Approximate values from a learned model for materials that may not exist (not simulated directly).

We ran ML-HSE06 on C10H12AgN5O3 (C2/c) and found that its predicted band gap is 3.62 eV.
When F$_{O}$ in ZrOS (P2$_1$3) (growth conditions giving the lowest defect formation energy) is calculated with ML-r²SCAN with HSE06 band edges (remark: further charges may be stable), the formation energy with Fermi level in mid gap is -0.31 eV.
When Al$_6$GdAcO$_{12}$ (C2/c) is calculated with ML-r2SCAN, the hole mass is 5.4 m_e.
We ran ML-HSE06 + SOC on In$_{0.125}$Al$_{0.5625}$Ga$_{0.3125}$As$_{0.9375}$P$_{0.0625}$/In$_{0.0625}$Al$_{0.625}$Ga$_{0.3125}$As on In$_{0.3125}$Al$_{0.6875}$P(001) (remark: this method failed a lab check) and found that its electron barrier from the first layer into the second is -0.02 eV.